Neural-network predictions for possibly hypothetical materials (not first-principles results).

formula & space group & method & remark & result \\
\hline
Ag$_{2}$Hg$_{7}$P$_{8}$Br$_{6}$ & C2/m, No. 12 & ML-r²SCAN+rVV10 & - & electron effective mass 0.40 m_e \\
Ni (111) contact to ML GaTe & - & ML-r²SCAN+rVV10 with HSE06 band edges & this method failed a lab check & electron barrier 0.70 eV \\